# ML estimates for known or invented materials (not first-principles results)

We ran ML-r²SCAN with HSE06 band edges on a Sc₅Si₃/In₂AsP(110) Schottky contact (remark: this method failed a lab check) and found that its Ec − EF at the interface is -0.17 eV. When an IrSn₂/germanium(111) Schottky contact is calculated with ML-r²SCAN with HSE06 band edges (remark: this method failed a lab check), the Ec − EF at the interface is 0.70 eV. When a Ni₂In₃/diamond(001) Schottky contact is calculated with ML-r²SCAN with HSE06 band edges (remark: this method failed a lab check), the Ec − EF at the interface is 4.44 eV. When TiB2 on AlAs(001) is calculated with ML-r²SCAN with HSE06 band edges (remark: this method failed a lab check), the Ec − EF at the interface is 0.74 eV. We ran ML-r²SCAN with HSE06 band edges on an YRh/zinc oxide (0001̄) Schottky contact (remark: this method failed a lab check) and found that its Ec − EF at the interface is 0.01 eV. When a vanadium aluminum carbide/6H-SiC(0001) Schottky contact is calculated with ML-r²SCAN with HSE06 band edges (remark: this method failed a lab check), the Ec − EF at the interface is 0.26 eV. We ran ML-r²SCAN with HSE06 band edges on a MoNi₄/6H-SiC(0001̄) Schottky contact (remark: this method failed a lab check) and found that its Ec − EF at the interface is 1.13 eV. We ran ML-r²SCAN with HSE06 band edges on a Zr₃Ir/silicon(111) Schottky contact (remark: this method failed a lab check) and found that its Ec − EF at the interface is 0.28 eV. We ran ML-r²SCAN with HSE06 band edges on a Hf₅Sn₃/AlGaAs₂(110) Schottky contact (remark: this method failed a lab check) and found that its Ec − EF at the interface is 0.75 eV. When a Sc₂Pt/gallium nitride (0001) Schottky contact is calculated with ML-r²SCAN with HSE06 band edges (remark: this method failed a lab check), the Ec − EF at the interface is 0.73 eV. When a Zr₃Ga₂/indium arsenide (110) Schottky contact is calculated with ML-r²SCAN with HSE06 band edges (remark: this method failed a lab check), the Ec − EF at the interface is -0.48 eV. We ran ML-r²SCAN with HSE06 band edges on a lutetium monosilicide/aluminum nitride (0001) Schottky contact (remark: this method failed a lab check) and found that its Ec − EF at the interface is 2.17 eV.